Within ML-r²SCAN, Rh2Ni in I4/mmm is found to have a resistivity–mean free path product along the best axis of 4.52 ×10⁻¹⁶ Ω m².
Within ML-r2SCAN+rVV10 shifted to the HSE06 gap, N₂H₆F₃O₂Ta in P1̄, No. 2 is found to have an α at 589 nm (direct transitions only) of 0.0 per μm.